Throughout this document, values are a machine-learned model's estimates of what the named functional would produce, not calculations or measurements. Some random noise has been added.

Method: ML-HSE06; property: total binding energy (fully separated minus clustered, neutral charge states throughout); structure: the dopant-decorated vacancy Se2B2V in silicon; value: 7.29 eV.
Property: total binding energy (energy released on assembling the neutral cluster from isolated neutral defects); system: the vacancy-centred SnInV cluster in Si (Fd-3m); ML-HSE06 value: 2.76 eV.
The predicted defect binding energy (pair and separate parts all uncharged, positive means bound) for the Al interstitial immediately neighbouring Sb occupying one Si site in silicon, using ML-HSE06, is 0.08 eV.
The short answer is that the ML-HSE06 neutral-state binding energy for Mg substituting for Ge and an interstitial Na atom on neighbouring sites in SiGe, ordered as zinc blende (the real alloy is random) is 1.8 eV.
The ML-HSE06 data give the pair dissociation energy (energy needed to split the neutral pair into isolated neutral defects) for the nearest-neighbour configuration of an extra Nb atom between lattice sites and Mn on the Ge sublattice in Ge as about 2.8 eV.
For interstitial Ag held at the dopant-decorated vacancy NV in germanium (remark: all defects neutral), the interstitial-to-cluster binding energy expected from ML-HSE06 is 3.68 eV.
According to ML-HSE06, the binding energy of the added interstitial for the vacancy-centred Zn3V cluster in silicon after capturing a single Cu interstitial (remark: all defects neutral) equals 2.3 eV.
ML-HSE06 predicts the interstitial trapping energy for interstitial F held at the dopant-decorated vacancy Mg4V in silicon (remark: all defects neutral) to be about 4.3 eV.
Checked the ML-HSE06 interstitial detachment energy (cost of moving the added interstitial far from the cluster, all species neutral) for the Fe_i defect held at a dopant-vacancy complex of composition P2V in germanium and got about 4.09 eV.
Within the ML-HSE06 approximation, the association energy (energy released on pairing, with all species neutral) for As occupying one Ge site paired with Zr on the Ge sublattice at nearest-neighbour distance in Ge (Fd-3m) takes the value 1.26 eV.
With exchange and correlation described by ML-HSE06, the incremental interstitial binding energy for an interstitial H atom attached to a vacant site bordered by three Sb in substitutional positions in germanium (remark: all defects neutral) is 2.1 eV.
Result for the vacancy-dopant cluster Zn2TeV in Ge, ML-HSE06 level, total binding energy (energy released on assembling the neutral cluster from isolated neutral defects): 4.74 eV.
Method: ML-HSE06; property: pair stabilization energy (energy saved by combining two neutral defects into a neutral complex); structure: the nearest-neighbour configuration of La occupying one Si site and substitutional B on the Si site in SiGe (F-43m); value: about 0.5 eV.
The interstitial trapping energy obtained with ML-HSE06 for the defect in silicon made by adding the Mo interstitial to the N3V complex (remark: all defects neutral) is 1.46 eV.
For the attachment energy (one extra neutral interstitial joining a neutral cluster, positive if bound) of the Na_i defect added to a vacancy decorated with three Zn on adjacent substitutional sites in Si, ML-HSE06 yields 2.88 eV.
At the ML-HSE06 level, the interstitial trapping energy for a single Ag interstitial attached to the S4V complex in Si (remark: all defects neutral) is 1.78 eV.
Using ML-HSE06, we find that the neutral-pair binding energy for Mg substituting for Ge and an interstitial Na atom on neighbouring sites in germanium is about 1.5 eV.
